| formula | space group | system | functional | remark | (+/0) charge transition level above the VBM [eV] |
|---|---|---|---|---|---|
| SrGaNbO5 | C2/c | Si on Ga's site | ML-DD-RSH-CAM | further charges may be stable | 5.22 |
| MgMoN2 | #194 | lithium in an interstitial position | ML-DD-RSH-CAM | further charges may be stable | 1.21 |
| BeGeAs2 | #29 | arsenic self-interstitial | ML-r2SCAN with HSE06 band edges | further charges may be stable | 0.31 |
| orthorhombic dicalcium stannide | - | gadolinium substitutional on calcium | ML-r2SCAN with HSE06 band edges | further charges may be stable; 4f levels left out | 0.42 |
| Zn4Se3S | P-43m | Se on Zn's site | ML-HSE | further charges may be stable | 0.60 |
| Na4TeO5 | #87 | sodium self-interstitial | ML-DD-RSH-CAM | further charges may be stable | 5.76 |
| RbAuS2 | #127 | sulfur vacancy defect | ML-HSE | further charges may be stable | 0.43 |
| Ba5Sc2Ru3F25 | #166 | mercury substitutional on ruthenium | ML-HSE | further charges may be stable | 0.36 |
| HfO2 | Pnma | Nb on Hf's site | ML-r2SCAN with HSE06 band edges | further charges may be stable | 3.57 |
| beryllium chloride | #72 | carbon substitutional on chlorine | ML-HSE | further charges may be stable | 1.91 |
| CrCu3W7Se10S15 | #4 | copper vacancy defect | ML-r2SCAN+rVV10 with HSE06 band edges | further charges may be stable | 0.04 |
| Lu2ZrO5 | #63 | cobalt substitutional on zirconium | ML-r2SCAN with HSE06 band edges | further charges may be stable | 1.20 |
| Sr4BeS5 | I-4 | S on Sr's site | ML-DD-RSH-CAM | further charges may be stable | 1.16 |
| NdCuS2 | #14 | cobalt substitutional on neodymium | ML-HSE | further charges may be stable; 4f levels left out | 0.01 |
| Ag2MgSiSe3S | #8 | strontium substitutional on silver | ML-HSE | further charges may be stable | 1.89 |
| RbAuI2BrCl | P-1 | Br vacancy | ML-HSE | further charges may be stable | 0.84 |
| RbNbO3 | P42/m | W on Nb's site | ML-r2SCAN with HSE06 band edges | further charges may be stable | 3.80 |
| Sr2WN3 | #2 | sulfur substitutional on nitrogen | ML-r2SCAN with HSE06 band edges | further charges may be stable | 1.23 |
| Ba3In2P4 | #15 | tin substitutional on indium | ML-HSE | further charges may be stable | 1.48 |
| magnesium germanium nitride | #122 | nitrogen vacancy defect | ML-HSE | further charges may be stable | 2.76 |
| MgAl2TeS6 | #15 | chromium substitutional on aluminum | ML-HSE | further charges may be stable | 0.30 |
| MgSr2ZnSe4 | #82 | lanthanum substitutional on strontium | ML-r2SCAN+rVV10 with HSE06 band edges | further charges may be stable | 2.85 |
| BaMn2SbP | #63 | dysprosium substitutional on manganese | ML-HSE | further charges may be stable; 4f levels left out | 0.72 |
| Ta2Te3Se8 | #55 | tantalum vacancy defect | ML-r2SCAN with HSE06 band edges | further charges may be stable | 0.40 |
| InGeTe3 | #148 | antimony substitutional on tellurium | ML-HSE | further charges may be stable | 0.27 |
| Ba7Y2Ge7Pd2O28 | #148 | oxygen vacancy defect | ML-r2SCAN with HSE06 band edges | further charges may be stable | 2.06 |
| Li4CaP2 | R-3m | P vacancy | ML-r2SCAN with HSE06 band edges | further charges may be stable | 1.67 |
| AuOF | R-3 | interstitial H | ML-DD-RSH-CAM | further charges may be stable | 3.06 |
| LaV2O6(IO3) | #57 | hydrogen in an interstitial position | ML-r2SCAN with HSE06 band edges | further charges may be stable | 2.57 |
| tin(IV) sulfide | #166 | niobium substitutional on tin | ML-HSE | further charges may be stable | 1.18 |
| C24H20FeN10O2 | #2 | carbon self-interstitial | ML-r2SCAN with HSE06 band edges | further charges may be stable | 0.65 |
| MgP8Te | #11 | magnesium vacancy defect | ML-r2SCAN with HSE06 band edges | further charges may be stable | 0.14 |